RhCu [Pm3̄m], neutral vacancy on the Cu sublattice, Cu-rich limit
functional: ML-r2SCAN
formation energy E_f: 1.4 eV

Cmce KO(010)/I4̄2d CuGaS₂(101) heterostructure
functional: ML-r²SCAN+rVV10 with HSE06 band edges
valence band discontinuity ΔE_v (positive if higher in KO): 0.4 eV

(102̄)-oriented ZrNb₂YN₄ surface [P2₁/m]
functional: ML-r2SCAN
surface energy γ: 1.6 J/m2

Au₂Ga₃MgCa₂ [P6mm]
functional: ML-r2SCAN
G: 37 GPa

amorphous Si52Y48 oxynitride with 40% N
functional: ML-r2SCAN
remark: a learned potential made the glass
estimated bandgap energy with band tails included: 3.4 eV

interface of Zn₀.₃₇₅Mg₀.₆₂₅S₀.₅₆₂₅Te₀.₄₃₇₅ with Ga₀.₉₃₇₅Al₀.₀₆₂₅Sb on a (001) InAs₀.₈₁₂₅Sb₀.₁₈₇₅ substrate
functional: ML-HSE06 with spin–orbit coupling
remark: this method failed a lab check
valence band discontinuity ΔE_v (positive if higher in Zn₀.₃₇₅Mg₀.₆₂₅S₀.₅₆₂₅Te₀.₄₃₇₅): -1.4 eV

amorphous SiO2/HfO2 with an oxide layer of Pa
functional: ML-r2SCAN
remark: a learned potential made the glass; this method failed a lab check; the HfO2 is largely crystalline
Vth change: -0.21 V

GeP4Se6 [I4/m], (120) surface, from the bulk band edges
functional: ML-r2SCAN
ionization potential: 5.6 eV

Sm6Ga9Hg2Ge3C12 [Pmm2], Sm and Ga on each other's sites, charge: 0
functional: ML-r2SCAN
formation energy of a close antisite pair: 2.9 eV

Eu₃B₂O₆ [Cc]
functional: ML-HSE06
ε_∞: 3.5

GaNiEr [Pnma], Ga and Ni on each other's sites, charge: 0
functional: ML-r2SCAN
formation energy of a close antisite pair: 1.0 eV

AgSrSbS₃ [I4₁22], Cl on the S site
functional: ML-r²SCAN+rVV10 with HSE06 band edges
remark: further charges may be stable
(0/-1) acceptor level above the valence band: 1.4 eV